Estimates, from a fitted model

Columns: ML-estimated highest optical phonon frequency [cm⁻¹]; ML-estimated Debye temperature [K]; ML-estimated thermal conductivity [W/(m K)]; ML-estimated volume per atom [Å³]; ML-estimated enthalpy of formation [eV/atom]
KLiV2O4F4: 986 340 1.61 13.2 -2.70
K3P3WC3S5: 1319 190 1.69 24 -0.44
Rb2NaSc0.98Ti0.02F6: 506 350 1.89 16.0 -3.60
In(HoS2)3: 349 270 1.50 23 -1.94
CrLa3S6Br3: 427 230 0.97 25 -1.86
Tl2WCl6: 348 140 0.96 26 -1.13
CsAl0.85Ga0.15N4H8: 3309 340 1.52 10.9 -0.48
BaMg2AlSiH5: 1223 450 2.83 14.2 -0.34
HgIr0.34Pt0.66O3: 663 230 3.63 12.7 -0.65
KVOI4: 643 110 0.56 34 -1.19
MgZrO3: 702 620 7.3 11.2 -3.52
BeGeS3: 603 330 4.81 19.9 -0.75
NbGa0.92Sc0.08O4: 902 520 2.09 12.1 -2.68
Ag2TeBr6: 201 120 0.322 30 -0.45
Ba0.9Sr0.1: 97.5 110 7.5 62 -0.04
CoAgI4O12: 846 230 1.06 14.8 -0.46
Sb2GeSe4 [R-3m]: 212 210 0.78 25 -0.29
LiNaO: 465 630 6.3 11.0 -1.74
As0.1Sb0.9: 166 200 8.8 29 -0.04
Cr(SeO4)F: 969 430 3.69 12.6 -1.59
La3Al5Se12: 390 250 1.12 26 -1.54
H8C16I1.95Br0.05N2O2: 3379 220 2.48 12.4 0.02
BeCr2Se4: 455 310 3.56 19.3 -0.79
Sr2Fe0.17WCo0.83O6: 846 380 2.39 12.4 -2.63